Estimated by a model fitted to DFT

formula & functional & remark & work per unit area to separate the interface into two free surfaces [J/m^2] \\
\hline
Nb₂AlC(0001)/LaVO₄(010) interface & surrogate r2SCAN+rVV10 & this method failed a lab check: work of separation & 2.1 \\
CoPt(001)/TaIr₃(111) interface & surrogate r2SCAN+rVV10 & - & 4.83 \\
Ti₈C₅(01-15)/In(001) interface & surrogate r2SCAN+rVV10 & - & 2.42 \\
PrSF(001)/WSe₂(0001) interface & surrogate r2SCAN+rVV10 & - & 0.3 \\
ScCl₃(0001)/Au₂O₃(100) interface & surrogate r2SCAN+rVV10 & - & 0.26 \\
Pna21 CdP2(100) on I-42m Ag2ZnSnS4(103) & surrogate r2SCAN+rVV10 & - & 0.78 \\
TiSb₂(110)/TaO₂(101) interface & surrogate r2SCAN+rVV10 & - & 1.92 \\
AlB₂(10-11)/Ni₃Si(111) interface & surrogate r2SCAN+rVV10 & - & 3.62 \\
I4/mmm Y2BiO2(101) on R-3m Ba2PCl(0001) & surrogate r2SCAN+rVV10 & this method failed a lab check: work of separation & 0.45 \\
Ni₂In₃(0001)/PtGe₂(110) interface & surrogate r2SCAN+rVV10 & - & 1.79 \\
BaMoO₄(101)/RbI(110) interface & surrogate r2SCAN+rVV10 & - & 0.45 \\
InP(110)/AgAlSe₂(101) interface & surrogate r2SCAN+rVV10 & - & 0.54 \\
Rh(111)/TiSi₂(111) (Fddd) interface & surrogate r2SCAN+rVV10 & - & 4.55 \\
K(110)/HfSi(001) interface & surrogate r2SCAN+rVV10 & - & 0.71 \\
TiAl(001)/ThP(100) interface & surrogate r2SCAN+rVV10 & - & 2.68 \\
PaN(111)/Au(111) interface & surrogate r2SCAN+rVV10 & - & 3.59 \\